Q: What does ML-r²SCAN+U+rVV10 shifted to the HSE06 gap give for Fr2Ca2GaCoCl11 [R3m]?
A: The estimated E_onset − Eg is 0.521 eV.

Task: estimate the ML-r²SCAN shifted to the HSE06 gap result for BiCsNaNbO5 [P4/nmm].
Answer: estimated E_onset − Eg 0.828 eV

Q: What does ML-r²SCAN+rVV10 shifted to the HSE06 gap give for Ca4Sb2Te [I4/mmm]?
A: The estimated E_onset − Eg is 0.592 eV.

Q: What does ML-r²SCAN+U shifted to the HSE06 gap give for Cr3CsMoO12Tl [C2/m]?
A: The estimated E_onset − Eg is 0.071 eV.

Q: What does ML-r²SCAN+rVV10 shifted to the HSE06 gap give for B5H20C8 [P-1]?
A: The estimated E_onset − Eg is 0.088 eV.

Q: What does ML-r²SCAN shifted to the HSE06 gap give for Ti2SiW3O15 [P41212]?
A: The estimated E_onset − Eg is 0.236 eV.

Q: What does ML-r²SCAN+rVV10 shifted to the HSE06 gap give for CrMo2S2Se4 [Cmc21]?
A: The estimated E_onset − Eg is 0.354 eV.

Q: What does ML-r²SCAN shifted to the HSE06 gap give for As3NbO12Sn [R3c]?
A: The estimated E_onset − Eg is 0.145 eV.